Estimated by a model fitted to DFT

According to ML-estimated r²SCAN+rVV10, a film of tetragonal SrWO₄(101) on rhombohedral GaGeTe(0001) has an ideal work of separation (W_sep) of 0.3 J/m².

At the ML-estimated r²SCAN+rVV10 level, ZrO₂(001) (tetragonal zirconia structure) covered by AgMg(110) (remark: this method failed a lab check: a work of adhesion's change between two substrates) shows a separation work of 1.05 J/m².

At the ML-estimated r²SCAN+rVV10 level, a film of cubic TbMg(100) on hexagonal Sc₅Ge₃(10-11) shows an ideal work of separation (W_sep) of 2.25 J/m².

At the ML-estimated r²SCAN+rVV10 level, a film of tetragonal Ti₅Te₄(110) on cubic Cu(110) shows an ideal work of separation (W_sep) of 1.52 J/m².

At the ML-estimated r²SCAN+rVV10 level, a film of monoclinic ZrS₃(001) on rhombohedral Sr₂NI(0001) shows an ideal work of separation (W_sep) of 0.15 J/m².

At the ML-estimated r²SCAN+rVV10 level, a film of cubic Li₂Te(111) on trigonal La₂O₃(01-11) shows an ideal work of separation (W_sep) of 0.68 J/m².

At the ML-estimated r²SCAN+rVV10 level, P-3m1 Ta2C(10-10) on Pnnm Zr2Se(010) shows an ideal work of separation (W_sep) of 4.44 J/m².

At the ML-estimated r²SCAN+rVV10 level, a film of cubic Cu(100) on cubic LuRh₂(100) shows an ideal work of separation (W_sep) of 3.76 J/m².